Estimates for ideal, clean interfaces

Q: What does ML-r2SCAN+rVV10 give for a film of L10 NbIr(110) on fcc Ag(110)?
A: The W_sep is 2.81 J/m^2.

Task: estimate the ML-r2SCAN+rVV10 result for a film of trigonal Ge₂Sb₂Te₅(0001) on rhombohedral BiI₃(0001).
Answer: W_sep 0.25 J/m^2

Task: estimate the ML-r2SCAN+rVV10 result for a film of rock-salt InTe(110) on chalcopyrite-type CuPN₂(101) (remark: this method failed a lab check: work of separation).
Answer: W_sep 1.44 J/m^2

Task: estimate the ML-r2SCAN+rVV10 result for a film of cubic K₂SiF₆(110) on scheelite-type SrZnF₄(001).
Answer: W_sep 0.55 J/m^2

Q: What does ML-r2SCAN+rVV10 give for R-3m PtCoO2(0001) on Fm-3m GeTe(111) (remark: this method failed a lab check: work of separation)?
A: The W_sep is 3.53 J/m^2.

Q: What does ML-r2SCAN+rVV10 give for a film of cubic SrMg(110) on orthorhombic CaAg(010)?
A: The W_sep is 0.93 J/m^2.

Task: estimate the ML-r2SCAN+rVV10 result for P-421c Pd4Se(100) on P63/mmc Hf2S(0001).
Answer: W_sep 4.96 J/m^2

Q: What does ML-r2SCAN+rVV10 give for a film of cubic HfW₂(100) on rhombohedral SmSI(0001) (remark: this method failed a lab check: work of separation)?
A: The W_sep is 0.91 J/m^2.

Q: What does ML-r2SCAN+rVV10 give for Fd-3m MgSc2S4(110) on R-3c LaAlO3(10-14)?
A: The W_sep is 1.55 J/m^2.

Q: What does ML-r2SCAN+rVV10 give for a film of hexagonal ZrB₂(112̄0) on C15 LuIr₂(100)?
A: The W_sep is 4.42 J/m^2.

Q: What does ML-r2SCAN+rVV10 give for the rock salt-type TaN(110)–Ti(0001) interface (remark: this method has passed no lab check, and failed one on pairs that react)?
A: The W_sep is 4.75 J/m^2.

Task: estimate the ML-r2SCAN+rVV10 result for a film of orthorhombic CrB(010) on CsCl-type PrCd(110).
Answer: W_sep 3.2 J/m^2

Task: estimate the ML-r2SCAN+rVV10 result for F-43m AlAs(110) on Pnma LaScO3(001).
Answer: W_sep 1.96 J/m^2

Q: What does ML-r2SCAN+rVV10 give for P4/mmm MnGa(001) on P63/mmc Re(10-10)?
A: The W_sep is 4.61 J/m^2.

Task: estimate the ML-r2SCAN+rVV10 result for a film of L12 ThRh₃(100) on hexagonal TaS₂(0001).
Answer: W_sep 2.58 J/m^2

Task: estimate the ML-r2SCAN+rVV10 result for a film of rhombohedral NaInS₂(101̄4) on rhombohedral PrAlO₃(011̄2).
Answer: W_sep 0.93 J/m^2